Estimated by a model fitted to DFT

Fm$\bar{3}$m NbC(100)/I4/m XeIF$_7$(001) stack by ML-estimated r2SCAN+rVV10 (remark: this method failed a lab check: work of separation) => work of separation per unit area 0.62 J/m²
P213 CoSi(100) on R-3 Y6WO12(01-12) by ML-estimated r2SCAN+rVV10 (remark: this method failed a lab check: work of separation) => work of separation per unit area 1.17 J/m²
P$\bar{3}$m1 Ta$_2$C(01$\bar{1}$1)/I4/mcm BaTe$_2$(101) stack by ML-estimated r2SCAN+rVV10 (remark: this method failed a lab check: work of separation) => work of separation per unit area 2.19 J/m²
Re(0001) on LaPO4(001) (monazite structure) by ML-estimated r2SCAN+rVV10 (remark: this method failed a lab check: a work of adhesion's change between two substrates) => interface separation energy 1.01 J/m²
P63mc CdSe(10-10) on Fm-3m Cs2PtCl6(100) by ML-estimated r2SCAN+rVV10 => work of separation per unit area 0.19 J/m²
P$\bar{6}$m2 LiPd(10$\bar{1}$1)/Pm$\bar{3}$m TaIr$_3$(111) stack by ML-estimated r2SCAN+rVV10 => work of separation per unit area 3.65 J/m²
Pnma HfSi(001)/P4/mmm MnIr(112) stack by ML-estimated r2SCAN+rVV10 => work of separation per unit area 3.87 J/m²
Pm$\bar{3}$m ZrIr$_3$(110)/P6$_3$/mmc LiO(11$\bar{2}$0) stack by ML-estimated r2SCAN+rVV10 (remark: this method failed a lab check: work of separation) => work of separation per unit area 4.66 J/m²